Estimates for ideal, clean interfaces

| Formula | Method | Remark | Interfacial work of separation [J/m2] |
|---|---|---|---|
| CaIn2P2(0001) [P63/mmc] on top of YF3(101) [Pnma] | ML-r2SCAN+rVV10 | - | 0.61 |
| ZnGeAs2(101) [I-42d] on top of MgF2(110) [P42/mnm] | ML-r2SCAN+rVV10 | - | 0.24 |
| V2AlC(0001) [P63/mmc] on top of ScTaO4(010) [P2/c] | ML-r2SCAN+rVV10 | this method failed a lab check: work of separation | 2.04 |
| Pbam Bi2Al4O9(001) on P-43m Cu3TaSe4(100) | ML-r2SCAN+rVV10 | - | 0.61 |
| Ni(111) [Fm-3m] on top of TiB2(0001) [P6/mmm] | ML-r2SCAN+rVV10 | - | 5.7 |
| Cr3C(001) [Pnma] on top of AlGaN2(110) [Pmc21] [wurtzite (10-10)] | ML-r2SCAN+rVV10 | this method failed a lab check: work of separation | 3.95 |
| CoSi2(111) [Fm-3m] on top of ScPt(110) [Pm-3m] | ML-r2SCAN+rVV10 | - | 3.1 |
| Co2MnSi(111) [Fm-3m] on top of Mo(111) [Im-3m] | ML-r2SCAN+rVV10 | - | 4.77 |